Surrogate-model predictions

ML-estimated r²SCAN+rVV10 gives a cubic LaZn (100)/trigonal SiTe2 (01-11) junction a separation work of 2.46 J/m^2.